Machine-learning estimates for possibly hypothetical materials (not first-principles results):

[ML-r2SCAN+rVV10] C12H17ClFTeO in No. 4: mh* = 9 m0